The following values are all machine-learning estimates of the named functional's results, rather than calculations or measurements. Some random noise has been added.

We consider Nb at a site normally held by Cd and the F-on-Te substitution in adjacent positions in the zinc-blende CdTe lattice, for which the surrogate HSE06 neutral-pair binding energy is 0.9 eV.
The value we adopt for the surrogate HSE06 defect-defect binding energy of bulk 2H-MoS2 containing the W-on-Mo substitution and an interstitial H atom as nearest neighbours (remark: all defects neutral) is about 1.1 eV.
Evaluating the relaxed work of separation for Cr(110) deposited over an amount of H equivalent to 0.50 ML on MgO(110) (rock salt structure) (remark: not checked against measurements) with surrogate r2SCAN gives 1.6 J/m².
Surrogate r2SCAN dopant segregation energy (best interface site relative to the semiconductor interior, negative if the interface is preferred) for substitutional Te on the Ge site at the junction of Pd5B2 and Ge(001) (remark: an idealized interface): -2.26 eV.
Entry for the nearest-neighbour pair of Nb occupying one B site and substitutional Re on the B site in cubic BN: surrogate HSE06 defect-pair binding energy (all species neutral, positive for attraction) = 1.22 eV.
Surrogate r2SCAN predicts the segregation energy (energy change on moving the dopant from inside the semiconductor to its most stable interface site) for substitutional In on the Si site at the buried interface of amorphous SiO2-covered Si(001) (remark: an idealized interface; a learned potential made the glass) to be 0.0 eV.
Surrogate r2SCAN+rVV10 puts the interfacial work of separation (both surfaces relaxed, impurity retained by the one that binds it more strongly) for Ru(0001)/Si3N4(10-10) (β-silicon nitride structure) with Cl at a dose of 9.1e14 cm^-2 between film and substrate (remark: this method failed its lab check) at 1.1 J/m2.
For the Ti vacancy next to Si on the Ti sublattice in rutile TiO2 (remark: all defects neutral), surrogate HSE06 gives the defect-pair binding energy as 0.2 eV.
For the attachment energy (one extra neutral interstitial joining a neutral cluster, positive if bound) of the C interstitial held at the Ge2V cluster in Si, surrogate HSE06 yields about 5.44 eV.
The value we adopt for the surrogate HSE06 interstitial-to-cluster binding energy of the Mo_i defect trapped by a cluster of one Be substituted next to a vacancy in Si (remark: all defects neutral) is 3.1 eV.
Property: interfacial work of separation; system: the Ag(001)/Nb2O5(111) (B-type pentoxide structure) interface after the addition of Si at an areal density of 4.0 nm^-2 (remark: this method failed a lab check: a work of adhesion's change between two substrates); surrogate r2SCAN+rVV10 value: 0.9 J/m².
Method: surrogate HSE06; property: defect-pair binding energy; structure: interstitial S next to a single Co interstitial in ZrO2 (remark: all defects neutral); value: 3.1 eV.
According to surrogate r2SCAN, the dopant segregation energy (best interface site relative to the semiconductor interior, negative if the interface is preferred) for Al at an interstitial site located at the Si(110)/ErBi boundary (remark: an idealized interface) equals -3.1 eV.
In surrogate r2SCAN, the separation energy per unit area (after relaxation, impurity kept on the side that minimizes the energy) associated with Ir(111) in contact with quartz-type GeO2(0001) across an interface containing N at 2.4 atoms per nm² (remark: not checked against measurements) is 0.12 J/m2.
With exchange and correlation described by surrogate HSE06, the binding energy (separated minus paired, all defects neutral) for InP (F-43m) containing one B atom in an interstitial position and interstitial Ta as nearest neighbours is 2.3 eV.
According to surrogate HSE06, the neutral-pair binding energy (positive when the pair is more stable than its separate neutral parts) for GaN with a single Nb interstitial sitting right next to the Pt interstitial equals 2.3 eV.
